* Sr2LuTaO6 (space group Fm-3m), W on Ta's site: ML-r2SCAN with HSE06 band edges (remark: further charges may be stable) ε(0/-) − Ev 4.30 eV
* Al2Ge2O7 (space group C2/c, no. 15), point defect Cl_{O}: ML-hybrid DFT (HSE06) (remark: further charges may be stable) ε(0/-) − Ev 4.27 eV